# Predictions of a model fitted to DFT for known or invented materials

ML-DFT (r2SCAN) run on melt-quenched amorphous Al0.36Si0.31Y0.24La0.09O1.05N0.41 (remark: a learned potential made the glass) finished: predicted gap with tail states = 3.32 eV
ML-r2SCAN with HSE06 band edges run on orthorhombic SrSi2O5 (Pnma, orthorhombic), P substituting for Si, defect formation energy minimized over growth conditions (remark: further charges may be stable) finished: formation energy with Fermi level in mid gap = 0.39 eV
ML-r2SCAN+rVV10 run on melt-quenched amorphous Te63Ge32In5 (remark: a learned potential made the glass) finished: formation energy = 0.02 eV/atom
ML-hybrid DFT (HSE06) run on monoclinic LiVCuSe3 (lithium vanadium copper selenide) (C2/m, monoclinic) finished: predicted band gap = 0.06 eV
ML-DFT (r2SCAN) run on amorphous Hf74Ti12Lu9Sc5 oxide (remark: a learned potential made the glass) finished: static dielectric constant = 19.7
ML-DFT (r2SCAN) run on tetragonal intermetallic MgIn6SnIr2(100) (P4/mmm, tetragonal) finished: work function = 4.07 eV
ML-DFT (r2SCAN) run on Ni impurity in Ru at T = 600 K finished: free energy of segregation to grain boundaries = -0.38 eV
ML-DFT (r2SCAN) run on tetragonal intermetallic TiCo5Al4 (P4/mmm, tetragonal) finished: shear modulus = 121 GPa
ML-DFT (r2SCAN) run on WFe/a-Al2O3 interface (remark: a learned potential made the glass; this method failed a lab check) finished: effective work function = 4.19 eV
ML-DFT (r2SCAN) run on tetragonal MgCa2Li9OF13 (I4/mmm, tetragonal) finished: hole mass = 3.05 m_e
ML-DFT (r2SCAN) run on a-SiO2/a-HfO2 heterostructure with a ternary oxide interlayer of 50 cation% La and 50 cation% Pa (remark: a learned potential made the glass; this method failed a lab check; the HfO2 is largely crystalline) finished: threshold shift = -0.347 V
ML-r2SCAN+rVV10 run on orthorhombic Ba2ZnBiSb (barium zinc bismuth antimonide) (Cmc21, orthorhombic) (remark: without LO-TO splitting) finished: top optical phonon = 167 cm-1
an ML model of the study of adsorption in HSE06+D4 (starting from r2SCAN's structures) run on orthorhombic BaTiO3 (barium titanium oxide) (Amm2, orthorhombic), (010) surface plane finished: adsorption energy of OH by HSE06+D4 = 0.98 eV
ML-r2SCAN+rVV10 with HSE06 band edges run on Ru(11-20)/1L ZrS3 junction (remark: this method failed a lab check) finished: electron barrier = 0.15 eV
ML-DFT (r2SCAN) run on La2In3Zn (Fmmm) finished: energy of formation = -0.62 eV/atom
ML-r2SCAN with hybrid band edges run on a-In0.8Hf0.2O1.6 deposited on 4H-SiC (remark: a learned potential made the glass; this method failed a lab check) finished: electron barrier = -1.85 eV
ML-r2SCAN+U run on triclinic RbBaBiF6 (rubidium barium bismuth fluoride) (P-1, triclinic) finished: mean electron mass = 2.39 m_e
ML-hybrid DFT (HSE06) run on rhombohedral Fe2Pr3Sb3O14 (R-3m, rhombohedral) finished: electronic permittivity = 4.03
an ML model of a learned potential run on melt-quenched amorphous SiO2-La2O3-Al2O3 (molar ratio 84.4:12.1:3.5) finished: density = 3.13 g/cm³
ML-hybrid DFT (HSE06) run on TaSb3O8 (P1) finished: predicted band gap = 3.46 eV
ML-r2SCAN+rVV10 run on melt-quenched amorphous Al86Co10H4 (2.191 g/cm3) (remark: a learned potential made the glass) finished: formation energy = 0.09 eV/atom
ML-r2SCAN+rVV10 run on rhombohedral CdHgTeSe (R3m, rhombohedral), for T = 300 K finished: isotopically pure lattice thermal conductivity = 0.90 W/(m K)
ML-r2SCAN+rVV10 run on monoclinic MgCd2Te3 (magnesium cadmium telluride) (Cc, monoclinic) finished: mean electron mass = 0.143 m_e
ML-r2SCAN+U run on Rb2Y2Mn2W2Se9O3 (P-1), (-231) surface, from the bulk band edges finished: ionization energy = 5.09 eV
ML-r2SCAN+rVV10 run on P6/mmm TiB2(0001)/P63/mmc MoTe2(0001) interface, coincidence cell 2 (remark: this method failed a lab check) finished: work of separation = 1.88 J/m²
ML-r2SCAN+U run on La2MnVO6 (P21/c) finished: energy of formation = -3.16 eV/atom
ML-r2SCAN+rVV10 run on Pm-3m KTaO3(110)/Cmm2 V2MoO8(010) interface (remark: this method failed a lab check) finished: work of separation = 2.02 J/m²
ML-r2SCAN with hybrid band edges run on a-Al0.8B0.2O0.6N0.6 deposited on AlGaAs2 (remark: a learned potential made the glass; this method failed a lab check) finished: electron barrier = 1.27 eV
ML-r2SCAN+U run on CaFeGeSb2(PO4)6 (R3) finished: bulk modulus = 78 GPa
ML-DFT (r2SCAN) run on orthorhombic Ba8Hf8O25 (Pmmm, orthorhombic) finished: predicted band gap = 3.55 eV
ML-r2SCAN+rVV10 run on cubic Ba4HfP4 (barium hafnium phosphide) (P-43n, cubic) finished: mean electron mass = 1.17 m_e
ML-r2SCAN+rVV10 run on F-43m AlAs(110)/R-3m GeSb2Te4(0001) interface (remark: this method failed a lab check) finished: work of separation = 0.28 J/m²